Estimates for ideal, clean interfaces

Task: estimate the ML-estimated r2SCAN+rVV10 result for Fd-3m LuRh2(100) on I4/mmm Y2BiO2(001).
Answer: interfacial work of separation 2.97 J m-2

Task: estimate the ML-estimated r2SCAN+rVV10 result for cubic SrMg(111) grown on α-V3S(101).
Answer: interfacial work of separation 1.98 J m-2

Q: What does ML-estimated r2SCAN+rVV10 give for CsCl-type LiTl(100) grown on cubic ScS(100)?
A: The interfacial work of separation is 0.75 J m-2.

Task: estimate the ML-estimated r2SCAN+rVV10 result for cubic Mo3Ga(100) grown on ferroelectric orthorhombic HfO2(110) (remark: this method failed a lab check: work of separation).
Answer: interfacial work of separation 2.69 J m-2

Q: What does ML-estimated r2SCAN+rVV10 give for P-6m2 NbN(10-11) on I4/mcm TlInTe2(110) (remark: this method failed a lab check: work of separation)?
A: The interfacial work of separation is 2.24 J m-2.

Task: estimate the ML-estimated r2SCAN+rVV10 result for trigonal SiO2(01-11) grown on orthorhombic CaSO4(001).
Answer: interfacial work of separation 1.27 J m-2

Q: What does ML-estimated r2SCAN+rVV10 give for W(110) on IrO2(110) (rutile structure) (remark: this method has passed no lab check, and failed one on pairs that react)?
A: The interfacial work of separation is 4.22 J m-2.

Task: estimate the ML-estimated r2SCAN+rVV10 result for bcc Mo(111) grown on hexagonal YB2(11-20).
Answer: interfacial work of separation 3.69 J m-2

Q: What does ML-estimated r2SCAN+rVV10 give for tetragonal Nb3Si2(110) grown on cubic BaSe(100) (remark: this method failed a lab check: work of separation)?
A: The interfacial work of separation is 1.16 J m-2.

Q: What does ML-estimated r2SCAN+rVV10 give for cubic PtAl(100) grown on rhombohedral La4Ti3O12(10-14) (remark: this method failed a lab check: work of separation)?
A: The interfacial work of separation is 1.23 J m-2.

Task: estimate the ML-estimated r2SCAN+rVV10 result for R32 Ni3S2(10-11) on F-43m GaN(100) (remark: this method failed a lab check: work of separation).
Answer: interfacial work of separation 2.12 J m-2

Task: estimate the ML-estimated r2SCAN+rVV10 result for the V(110)/W-terminated WC(0001) interface (remark: this method has passed no lab check, and failed one on pairs that react).
Answer: interfacial work of separation 6.08 J m-2

Task: estimate the ML-estimated r2SCAN+rVV10 result for hexagonal PtSn(10-10) grown on chalcopyrite MgGeP2(110) (remark: this method failed a lab check: work of separation).
Answer: interfacial work of separation 1.63 J m-2

Task: estimate the ML-estimated r2SCAN+rVV10 result for hexagonal MnSb(10-11) grown on rhombohedral RbHoO2(0001) (remark: this method failed a lab check: work of separation).
Answer: interfacial work of separation 0.51 J m-2

Q: What does ML-estimated r2SCAN+rVV10 give for MAX-phase V2GaC(0001) grown on cubic ScAl3(100)?
A: The interfacial work of separation is 4.25 J m-2.

Q: What does ML-estimated r2SCAN+rVV10 give for hexagonal Re(0001) grown on hexagonal CdS(11-20) (remark: this method failed a lab check: work of separation)?
A: The interfacial work of separation is 1.96 J m-2.

Task: estimate the ML-estimated r2SCAN+rVV10 result for tetragonal Zr2Si(101) grown on face-centered cubic Ag(111).
Answer: interfacial work of separation 2.26 J m-2

Q: What does ML-estimated r2SCAN+rVV10 give for I4/mcm Ta2Si(101) on I-42d AgAlTe2(101) (remark: this method failed a lab check: work of separation)?
A: The interfacial work of separation is 1.76 J m-2.

Task: estimate the ML-estimated r2SCAN+rVV10 result for P63/mmc V2AlC(0001) on Fm-3m Pt(110).
Answer: interfacial work of separation 5.8 J m-2

Task: estimate the ML-estimated r2SCAN+rVV10 result for orthorhombic BaZnOS(110) grown on PbFCl-type BaHBr(001).
Answer: interfacial work of separation 0.65 J m-2

Task: estimate the ML-estimated r2SCAN+rVV10 result for WC-type MoP(0001) grown on orthorhombic SrZnO2(100) (remark: this method failed a lab check: work of separation).
Answer: interfacial work of separation 2.05 J m-2

Q: What does ML-estimated r2SCAN+rVV10 give for cubic LaSn3(100) grown on monoclinic GdNbO4(010) (remark: this method failed a lab check: work of separation)?
A: The interfacial work of separation is 0.96 J m-2.

Q: What does ML-estimated r2SCAN+rVV10 give for trigonal ZrTe2(0001) grown on orthorhombic Cu3Ge(001)?
A: The interfacial work of separation is 0.77 J m-2.

Task: estimate the ML-estimated r2SCAN+rVV10 result for NaCl-type LiH(100) grown on rhombohedral Sb2TeSe2(0001).
Answer: interfacial work of separation 0.27 J m-2